Calculated results with some random noise added

Q: What does approximate HSE06 give for Ca on Ga's site next to Mg on Ga's site in monoclinic Ga2O3 (remark: the host may rearrange around Ca_Ga–Mg_Ga(+1))?
A: The binding energy (positive if they attract) (Ca_Ga(+1) + Mg_Ga(0) → Ca_Ga–Mg_Ga(+1)) is 0.12 eV.

Q: What does approximate HSE06 give for the nearest-neighbour configuration of Cd at a site normally held by Ga and C at a site normally held by N in alpha-GaN (remark: C_N–Cd_Ga(+4) may not be converged; the host may rearrange around C_N(+3))?
A: The binding energy (attraction positive) for C_N(+3) + Cd_Ga(+1) → C_N–Cd_Ga(+4) is 4.25 eV.

Task: estimate the approximate HSE06 result for C on the Si site next to a N atom occupying an O site in alpha-quartz SiO2 (P3221).
Answer: reaction energy gain for C_Si(0) + N_O(-1) → C_Si–N_O(-1) 0.37 eV

Task: estimate the approximate HSE06 result for the N_O substitutional defect paired with one Sc atom in place of a host Hf atom at nearest-neighbour distance in HfZrO4 (Pc) (an ordered alloy).
Answer: binding energy of the pair in charge state +1 0.78 eV

Task: estimate the approximate HSE06 result for a nearest-neighbor pair of an extra, interstitial H atom and Sr in place of one Hf atom in monoclinic HfO2 (P21/c).
Answer: Fermi-level-dependent binding energy at the conduction band's bottom -0.03 eV

Task: estimate the approximate HSE06 result for Si replacing a Zr atom beside a Ca_Zr substitution in monoclinic ZrO2 (P21/c).
Answer: complex binding energy with E_F at mid-gap 0.72 eV

Q: What does approximate HSE06 give for Sn on the Si sublattice adjacent to C at a site normally held by Si in Si-I?
A: The binding energy of the 0 complex is 0.04 eV.

Q: What does approximate HSE06 give for a V_Al vacancy next to an extra, interstitial H atom in wurtzite AlN (remark: v_Al can rearrange into a lower defect)?
A: The binding energy for v_Al(-3) + H_i(+1) → v_Al–H_i(-2) is 4.75 eV.

Task: estimate the approximate HSE06 result for the nearest-neighbour configuration of La occupying one Al site and one C atom in place of a host Al atom in alpha-Al2O3 (R-3c) (remark: C_Al–La_Al(-3) has rearranged away from the named sites; the host may rearrange around C_Al(-3)).
Answer: fixed-charge binding energy (q = -3) 0.95 eV